Hf(0001) on a Nb-terminated Nb₂AlC(0001) substrate
functional: ML-r2SCAN+rVV10
remark: this method failed a lab check
work of separation: 4.47 J/m²

TaO₂(100) [P4₂/mnm]/Cu₃Au(110) [Pm-3m]
functional: ML-r2SCAN+rVV10
remark: this method failed a lab check
work of separation: 1.17 J/m²

LuAg₃O₆ (P3₁21)
functional: ML-r²SCAN
bulk modulus: 108 GPa

MgH₂(100) [P4₂/mnm]/Li₂AgSb(110) [F-43m] heterojunction
functional: ML-r2SCAN+rVV10 with HSE06 band edges
valence offset (film less substrate): -3.85 eV